Estimated by a model fitted to DFT

HfZrO4 in Pc, Mg on Zr's site next to Ta on Hf's site, an ordered alloy / ML-estimated HSE06 hybrid DFT (remark: shallow levels aren't counted) / (+/2+) charge transition level below the CBM 4.95 eV
c-Si, $\mathrm{Si_{i}}$-$\mathrm{Mo_{Si}}$ pair / surrogate HSE06 hybrid DFT (remark: shallow levels aren't counted) / (+/2+) charge transition level below the CBM 1 eV
baddeleyite-type HfO$_{2}$, $\mathrm{Cu_{i}}$-$\mathrm{P_{Hf}}$ pair / estimated HSE06 hybrid DFT (remark: shallow levels aren't counted) / (2−/0) charge transition level below the CBM 1.08 eV
wurtzite AlN, $\mathrm{Na_{Al}}$-$\mathrm{Al_{N}}$ pair / ML-predicted HSE06 hybrid DFT (remark: shallow levels aren't counted) / (2−/−) charge transition level below the CBM 1.12 eV
zinc-blende GaAs in F-43m, Cl on As's site next to interstitial Cu / estimated HSE06 hybrid DFT (remark: shallow levels aren't counted) / (−/+) charge transition level below the CBM 0.07 eV
3C-SiC in F$\bar{4}$3m, $\mathrm{Ru_{Si}}$-$\mathrm{Pd_{Si}}$ pair / ML-predicted HSE06 hybrid DFT (remark: shallow levels aren't counted) / (0/+) charge transition level below the CBM 1.28 eV
c-In$_{2}$O$_{3}$, $\mathrm{V_{In}}$-$\mathrm{C_{O}}$ pair / estimated HSE06 hybrid DFT (remark: shallow levels aren't counted) / (3+/5+) charge transition level below the CBM 1.28 eV
zinc-blende Si$_{0.5}$Ge$_{0.5}$, $\mathrm{Li_{i}}$-$\mathrm{Bi_{Si}}$ pair, alloy in an ordered configuration / ML-estimated HSE06 hybrid DFT (remark: shallow levels aren't counted) / (0/2+) charge transition level below the CBM 0.45 eV